Surrogate-model predictions for real and hypothetical materials (not simulated directly)

Calculations on monoclinic tungsten carbide W<sub>9</sub>C (C2/m, no. 12) with ML-DFT (r2SCAN) yield a wavelength at the reflectance minimum of 486 nm.
With ML-DFT (r2SCAN), we obtain for orthorhombic K<sub>2</sub>Zn<sub>3</sub>Ga intermetallic (Pmm2, no. 25) a wavelength at the reflectance minimum of 469 nm.
Calculations on GdMg2Sn (P4/mmm) with ML-DFT (r2SCAN) yield a wavelength at the reflectance minimum of 638 nm.
With ML-DFT (r2SCAN), we obtain for orthorhombic Ga<sub>9</sub>Ge<sub>8</sub>Sb<sub>16</sub>Pd<sub>4</sub>Au<sub>2</sub> (Cmmm, no. 65) a wavelength at the reflectance minimum of 533 nm.
With ML-r2SCAN+rVV10, we obtain for Ca2InBi2 (Pm-3m) a wavelength at the reflectance minimum of 477 nm.
With ML-DFT (r2SCAN), we obtain for monoclinic V<sub>3</sub>WMo intermetallic (C2/m, no. 12) a wavelength at the reflectance minimum of 402 nm.
With ML-DFT (r2SCAN), we obtain for tetragonal Mg<sub>3</sub>Pt<sub>4</sub>Sn intermetallic (I4/mmm, no. 139) a wavelength at the reflectance minimum of 531 nm.
With ML-DFT (r2SCAN), we obtain for EuY14Ni7Sb9O48 (Fm-3m) a wavelength at the reflectance minimum of 609 nm.